Predictions of a model fitted to DFT for possibly hypothetical materials.

| compound | space group | system | method | remark | formation energy with Fermi level in mid gap [eV] |
|---|---|---|---|---|---|
| orthorhombic MgB2C2 | Cmce, no. 64 | vanadium-for-magnesium substitution, at the allowed chemical potentials that minimize its formation energy | ML-r2SCAN with HSE06 band edges | further charges may be stable | 1.13 |